These calculated values have been blurred a little, so none is exact.

Checked the approximate HSE06 E_seg (relative to bulk InP) for the Sb-on-As or Sb-on-P substitutional defect at the interface of In0.5Ga0.5As on (001) InP (1.43 × 10¹⁴ atoms per square centimeter) and got about -0.05 eV.
If approximate r2SCAN is used for F as an interstitial at the interface of In0.5Ga0.5As on InP(001) (1.43×10¹⁴ per cm²), the resulting E_seg (relative to bulk In0.5Ga0.5As) is about -0.22 eV.
With approximate r2SCAN, the upper bound for the barrier height of long-range 3-D migration for interstitial boron diffusion in bulk 2H-WSe2 (P63/mmc, +1 charge state) is 2.01 eV.
Q: What is the approximate r2SCAN Eb (Al_Ga⁰ + Ca_Ga⁺¹ → (Al_Ga-Ca_Ga)⁺¹, energy released on pairing) for Al on Ga's site next to Ca on Ga's site in beta-Ga2O3 (C2/m)? A: 0.6 eV.
What does approximate HSE06 give for the Eb (neutral defects, energy released on pairing) of a titanium-for-hafnium substitution adjacent to a phosphorus-for-silicon substitution in zircon-type HfSiO4? about 3.82 eV.
Q: What is the approximate r2SCAN relative solute energy in bulk Si0.5Ge0.5 (solute in bulk Si taken as zero) for nitrogen occupying Ge or Si lattice sites at the interface of Si0.5Ge0.5 on (001)-oriented silicon (1.69 × 10¹⁴ atoms per square centimeter) (remark: another sort of site lies lower; the alloy is an ordered stand-in)? A: 0.17 eV.
With approximate r2SCAN+rVV10 with HSE06 band edges, the Ev(Mo0.75W0.25S2) - Ev(MoSeS) for MoSeS/Mo0.75W0.25S2 bilayer (remark: this method failed a lab check: barrier for holes) is about 0.00 eV.
Result for Ge on Si's site next to Zn on Si's site in diamond cubic Si (Fd-3m), approximate r2SCAN level, lowest energy found at a separation of 5.45 Å relative to the nearest-neighbor pair (charge state -2): about -0.03 eV.
Our approximate r2SCAN estimate of the Eb (Fe_Ga⁰ + H_i⁺¹ → (Fe_Ga-H_i)⁺¹, energy released on pairing) for Fe on Ga's site next to interstitial H in beta-Ga2O3 (C2/m) is about 0.3 eV.
Estimated transition level ε(0/−1) measured down from the CBM for a nitrogen-for-oxygen substitution adjacent to an aluminum-for-silicon substitution in α-quartz SiO2 (approximate HSE06): 4.75 eV.
Based on approximate HSE06, the barrier to long-range migration in three dimensions for interstitial indium diffusion in bixbyite Sc2O3 (Ia-3, +1 charge state) is estimated at about 1.57 eV.
